Surrogate-model predictions

formula & space group & case & functional & result \\
\hline
bixbyite In2O3 & - & interstitial Fe next to interstitial Na & ML-HSE06 & binding energy for all-neutral constituents 0.11 eV \\
monoclinic HfO$_2$ & - & pair made of vanadium in an interstitial position and a Nb atom occupying a Hf lattice site & surrogate HSE & binding energy (positive if they attract) (Nb_Hf(-1) + vanadium_i(-1) → Nb_Hf–vanadium_i(-2)) 0.4 eV \\
wurtzite AlN & P63mc & Ga_Al-K_i complex & ML-predicted HSE06 & complex binding energy for total charge +1 0.1 eV \\
silicon & - & Be atom at an interstitial site next to a K atom at an interstitial site & ML-estimated HSE06 & binding energy (Fermi level at mid-gap) 0.44 eV \\
sapphire (Al2O3) & - & vacancy on the Al site beside Fe on the Al site & ML-estimated HSE06 & binding energy (positive if they attract) (Fe_Al(+1) + v_Al(+1) → Fe_Al–v_Al(+2)) 0.4 eV \\
zinc-blende InP & F-43m & Ca substituting for In paired with a Ni atom at an interstitial site & ML-estimated HSE06 & complex binding energy with E_F at the valence band's top 0.9 eV \\
rock-salt MgO & - & substitutional La on the Mg site with a single Fe interstitial as its nearest neighbour & ML-estimated HSE06 & charge-conserving binding energy for La_Mg(+1) + Fe_i(+1) → La_Mg–Fe_i(+2) -0.41 eV \\
α-quartz SiO2 & - & As_Si-Zn_Si complex & surrogate HSE06 & reaction energy gain for As_Si(+1) + Zn_Si(0) → As_Si–Zn_Si(+1) 0.67 eV \\
BN & F-43m & Cl on N's site next to interstitial K & ML-predicted HSE06 & binding energy of the neutral pair 0.56 eV \\
zinc-blende ZnTe & - & Ca_Zn substitutional defect paired with Ag substituting for Zn at nearest-neighbour distance & ML-estimated HSE06 & energy lowering upon pairing, Ag_Zn(-1) + Ca_Zn(0) → Ag_Zn–Ca_Zn(-1) 0.02 eV \\
β-Ga2O3 & C2/m & Mo_Ga-N_i pair & surrogate HSE06 & stabilization energy of the pair in Mo_Ga(+1) + N_i(-1) → Mo_Ga–N_i(0) 1.19 eV \\
fluorite CaF2 & - & substitutional carbon on the fluorine sublattice next to a V_F vacancy & estimated HSE06 & binding energy of the pair in charge state +2 0.25 eV \\